# Approximate values from a learned model for materials that may not exist (not simulated directly)

## Na2Hf4V3N9 (space group C2/m)
ML-DFT-r2SCAN results
stiffness coefficient c13: 85 GPa

## C4H12AgCsN2O8Mo4 (space group C2/c)
ML-r2SCAN + spin-orbit coupling results
CB spin splitting: 0.0 meV

## KTlBiF6 (space group P3)
ML-DFT-r2SCAN results
DOS effective mass m*_DOS (holes): 8.7 m0

## FeTaO4 (310) surface (space group I41md), from the bulk band edges
ML-r2SCAN+U results
CBM depth below vacuum: 5.16 eV

## Ba3FeSe4Cl (112) surface (space group I4/mcm)
ML-r2SCAN+rVV10 results
estimated energy gap at the surface: 1.38 eV

## Cu6InSi (space group Pmm2)
ML-r2SCAN+rVV10 results
average volume per atom: 12.7 Å3/atom

## YZn2Sb2 (space group Cmcm)
ML-DFT-r2SCAN results
real permittivity ε′ at 633 nm: 4.3

## La3Ir4Au4 (space group I-43m)
ML-DFT-r2SCAN results
volume-normalised absorption cross-section of a small spherical particle in water over 700–1350 nm: 3.81 μm²/μm³

## PdCu4Zn5 (space group P4/mmm)
ML-DFT-r2SCAN results
intensity reflection coefficient at 450 nm: 46.9 %

## Ba2Ta2TlBi3Br2O11 (space group C2)
ML-r2SCAN+rVV10 results
energy separation to the next conduction band: 0.58 eV

## Li5Mg2AlP4 (space group I-42m)
ML-DFT-r2SCAN results
stiffness coefficient c33: 98 GPa

## C10H11IrO2 (space group P21)
ML-r2SCAN+rVV10 results
estimated smallest valence-to-conduction band separation at the same k-point: 2.64 eV

## Au5Si2Sn2 (space group P-1)
ML-DFT-r2SCAN results
lowest plasmon energy ħω_pl: 12.1 eV

## Tm3ScNi2O8 (space group R3c)
ML-r2SCAN+U results
transverse elastic wave velocity v_t: 2.88 km/s

## Ge2AgGa2 (space group P4/mbm)
ML-DFT-r2SCAN results
average sound velocity: 1.97 km/s

## HgSiB2Se6 (space group P1)
ML-DFT-r2SCAN results
total integrated IR intensity: 3114 km/mol

## Cu2Fe3Ru(PTe4)6 (space group P1)
ML-r2SCAN+U results
average sound velocity: 1.69 km/s

## Fe14AlNb (space group Amm2)
ML-DFT-r2SCAN results
spin polarization at the Fermi level: -34 %

## Mg5Zn6Al (space group Immm)
ML-DFT-r2SCAN results
interband ε_2 at 5 eV: 1.24

## IrCuAl (space group Imma)
ML-DFT-r2SCAN results
formation enthalpy with spin-orbit coupling: -0.48 eV/atom

## Ca13In5As9Pd13 (space group Cm)
ML-DFT-r2SCAN results
interband ε_2 at 2 eV: 13.9

## Hf2TaCo (space group P4/mmm)
ML-DFT-r2SCAN results
mass density: 13.9 g/cm^3

## Rh2B (space group Immm)
ML-DFT-r2SCAN results
opaque-surface solar absorptance α_sol: 32.8 %

## C10H9ClN4S (space group P1)
ML-r2SCAN+rVV10 shifted to the HSE06 gap results
birefringence Δn at long wavelengths: 0.41